Machine-learning estimates, not calculations

We ran surrogate HSE06 on Se substituting for O as a nearest neighbour of Mg on the Hf sublattice in o-HfO2 (Pca21) (remark: shallow levels aren't counted) and found that its transition level above valence band (+4/+2) is 1.27 eV.